Surrogate-model predictions

V_Ga-mediated Mo_Ga diffusion in β-gallium(III) oxide (q = -3) was studied in ML-r2SCAN, where its migration barrier equals 2.42 eV. Within surrogate HSE06, Al migration by the vacancy mechanism in ZrO2 (space group P42/nmc) (tetragonal, on Zr's site, paired with a vacancy of Zr, charge -5) is found to have a migration barrier of 2.59 eV. Within ML-estimated r2SCAN, interstitial gold diffusion in polar orthorhombic hafnia (q = +2) is found to have a migration barrier of 1.79 eV. Within estimated r2SCAN, interstitial nitrogen diffusion in zinc-blende cadmium telluride (q = +1) is found to have a migration barrier of 0.82 eV. Within ML-estimated HSE06, V_Si-mediated S_Si diffusion in 4H-silicon carbide (q = +2) is found to have a migration barrier of 6.45 eV. Within ML-r2SCAN, V_Zn-mediated Zr_Zn diffusion in zinc-blende ZnSe (q = 0) is found to have a migration barrier of 1.6 eV. Within ML-estimated r2SCAN, interstitial tantalum diffusion in rutile titanium dioxide (q = +5) is found to have a migration barrier of 1.32 eV. Within ML-estimated r2SCAN, Ge migration by the interstitial mechanism in BeO (space group P63mc) (wurtzite, charge 0) is found to have a migration barrier of 0.95 eV. Within ML-estimated r2SCAN, V_Si-mediated Pd_Si diffusion in fluorite-type cobalt disilicide is found to have a migration barrier of 1.83 eV. Within ML-estimated HSE06, interstitial chromium diffusion in zinc-blende ZnTe (q = +3) is found to have a migration barrier of 1.11 eV. S migration by the interstitial mechanism in ZnO (space group P63mc) (wurtzite, charge -2) was studied in estimated r2SCAN, where its migration barrier equals 0.95 eV. Interstitial barium diffusion in ordered crystalline IGZO (q = +2) was studied in surrogate HSE06, where its migration barrier equals 1.32 eV.